# Surrogate-model predictions for real and hypothetical materials (not calculations)

When a sulfur interstitial in AgCuAl2S4 (silver copper aluminum sulfide) (I-4) is calculated with ML-HSE06 (remark: further charges may be stable), the transition level above valence band (+1/0) is 0.3 eV. We ran ML-HSE06 on an indium-site vacancy in In2S3 (indium sulfide) (Cc) (remark: further charges may be stable) and found that its transition level above valence band (+1/0) is 0.7 eV. We ran ML-r²SCAN with HSE06 band edges on germanium on the carbon site in SiC (P6_3mc) (remark: further charges may be stable) and found that its transition level above valence band (+1/0) is 0.4 eV. When fluorine on the oxygen site in CaIn2O4 (calcium indium oxide) (Fd-3m) is calculated with ML-HSE06 (remark: further charges may be stable), the transition level above valence band (+1/0) is 3.6 eV.